Machine-learning estimates for known or invented materials.

With ML-DFT-r2SCAN, we obtain for Y<sub>2</sub>MnSe<sub>5</sub> (Pnma) a universal anisotropy index (5G_V/G<sub>R</sub> + K<sub>V</sub>/K<sub>R</sub> − 6) of 0.273.